Mo$_3$TiC$_4$ (No. 65)
functional: ML-PBEsol
resistivity at 300 K: 30.3 μΩ cm

CdHf$_4$N$_3$ (No. 225)
functional: ML-r2SCAN
resistivity at 300 K: 39.5 μΩ cm

BPt (No. 51)
functional: ML-r2SCAN
resistivity at 300 K: 16.6 μΩ cm

WCu$_2$C (No. 12)
functional: ML-r2SCAN
resistivity at 300 K: 18.4 μΩ cm

Sr2RuAu (Fm-3m)
functional: ML-r2SCAN
resistivity at 300 K: 26.6 μΩ cm

CsRbBr (R3m)
functional: ML-PBEsol
resistivity at 300 K: 19.5 μΩ cm

MoTa$_3$C$_4$ (No. 221)
functional: ML-r2SCAN
resistivity at 300 K: 28.6 μΩ cm

Pt$_2$ScCa (No. 123)
functional: ML-PBEsol
resistivity at 300 K: 7.0 μΩ cm